Values estimated by a neural network (not first-principles results)

When a (011)-oriented surface of Ta2SrO6 (Imma) is calculated with an ML model of the study of adsorption in HSE06 (starting from r²SCAN's structures), the E_ads(S) from HSE06 is 0.94 eV.